ML-r²SCAN with HSE06 band edges predicts that interstitial sulfur in LuLiS<sub>2</sub> (space group C2/c) (Δμ at the growth limit of lowest defect ΔH<sub>f</sub>) (remark: further charges may be stable) has a formation energy with Fermi level in mid gap of 1.81 eV.
ML-r²SCAN+rVV10 predicts that the interface between Nb(110) and La-terminated La<sub>2</sub>SiO<sub>5</sub>(010) (remark: this method failed a lab check) has a work of separation of 1.40 J/m².
ML-DFT (r2SCAN) gives Au8Pd3Ga2 (space group Cmmm) an estimated band gap of 0.00 eV.
ML-DFT (r2SCAN) predicts that the (011) face of CoYO<sub>3</sub> (space group Cccm) (from the bulk band edges) has an ionization potential of 5.96 eV.